As7Te [C2/m] by ML-r2SCAN+rVV10 -> cohesive energy 2.92 eV atom⁻¹
NdAg2Zn3 [P6/mmm] by ML-r2SCAN meta-GGA -> cohesive energy 2.63 eV atom⁻¹
Sc$_4$OsZn$_3$ [P4/mmm, #123] by ML-r2SCAN meta-GGA -> cohesive energy 4.03 eV atom⁻¹
Rb2Na3Ca2SnCl13 [P4/mbm] by ML-r2SCAN+rVV10 -> cohesive energy 3.56 eV atom⁻¹
BaCu2Zn [Pmmn] by ML-r2SCAN meta-GGA -> cohesive energy 2.94 eV atom⁻¹
Mg$_2$Hf$_4$TiNbN$_8$ [I4/mmm, #139] by ML-r2SCAN meta-GGA -> cohesive energy 6.67 eV atom⁻¹
La$_3$Sn$_2$Bi$_3$O$_{10}$ [I-43m, #217] by ML-r2SCAN+rVV10 -> cohesive energy 5.43 eV atom⁻¹
LiPd$_5$Se [C222$_1$, #20] by ML-r2SCAN meta-GGA -> cohesive energy 3.79 eV atom⁻¹
EuPdTl$_2$ [Cmcm, #63] by ML-r2SCAN meta-GGA -> cohesive energy 3.08 eV atom⁻¹
La$_2$Ni$_3$RhSi$_4$ [Pmmm, #47] by ML-r2SCAN meta-GGA -> cohesive energy 5.42 eV atom⁻¹
Ca2Mg4ZnGa3 [R3] by ML-r2SCAN meta-GGA -> cohesive energy 2.34 eV atom⁻¹
W$_3$GaSi$_5$ [P3$_2$21, #154] by ML-r2SCAN meta-GGA -> cohesive energy 5.79 eV atom⁻¹